# Surrogate-model predictions for materials that may not exist

According to ML-r2SCAN meta-GGA, amorphous 29.5Y2O3·56.1SiO2·7.9Sc2O3·6.5Al2O3 (remark: a learned potential made the glass) has a formation energy E_f of -3.40 eV per atom.

At the ML-r2SCAN meta-GGA level, amorphous 44.3SiO2·19.8Al2O3·26.3MgO·9.6TiO2 (remark: a learned potential made the glass) shows a formation energy E_f of -3.01 eV per atom.

According to ML-r2SCAN meta-GGA, amorphous Si0.87Ti0.13O1.15N0.567 (remark: a learned potential made the glass) has a formation energy E_f of -2.23 eV per atom.

At the ML-r2SCAN meta-GGA level, amorphous Ta65Si35 oxynitride with 17% N (remark: a learned potential made the glass) shows a formation energy E_f of -2.55 eV per atom.

At the ML-r2SCAN+D3 level, amorphous Ge11Sb12Se77 (remark: a learned potential made the glass) shows a formation energy E_f of -0.08 eV per atom.

According to ML-r2SCAN meta-GGA, amorphous Si0.61La0.35Ti0.04O1.05N0.517 (remark: a learned potential made the glass) has a formation energy E_f of -2.58 eV per atom.

At the ML-r2SCAN+D3 level, amorphous Ge48Si19Te23S10 (remark: a learned potential made the glass) shows a formation energy E_f of 0.00 eV per atom.

At the ML-r2SCAN meta-GGA level, amorphous Si0.55Ta0.37Sr0.08O1.664N0.294 (remark: a learned potential made the glass) shows a formation energy E_f of -2.64 eV per atom.

At the ML-r2SCAN+D3 level, amorphous As24Ge11Se65 (remark: a learned potential made the glass) shows a formation energy E_f of -0.08 eV per atom.

According to ML-r2SCAN meta-GGA, amorphous Mg58Si35Ta7 oxide (remark: a learned potential made the glass) has a formation energy E_f of -2.93 eV per atom.

According to ML-r2SCAN meta-GGA, amorphous As91Ta9 oxynitride with 30% N (remark: a learned potential made the glass) has a formation energy E_f of -1.44 eV per atom.

According to ML-r2SCAN+D3, amorphous Ge12As20Se68 (remark: a learned potential made the glass) has a formation energy E_f of -0.07 eV per atom.

At the ML-r2SCAN+D3 level, amorphous Si15As22Sb26Te28Se9 (remark: a learned potential made the glass) shows a formation energy E_f of 0.02 eV per atom.

At the ML-r2SCAN+D3 level, amorphous Si25As23Se36S16 (remark: a learned potential made the glass) shows a formation energy E_f of -0.28 eV per atom.

According to ML-r2SCAN+D3, amorphous Si60Sb20Se20 (remark: a learned potential made the glass) has a formation energy E_f of -0.12 eV per atom.

According to ML-r2SCAN+D3, amorphous Si18Te70Se12 (remark: a learned potential made the glass) has a formation energy E_f of 0.00 eV per atom.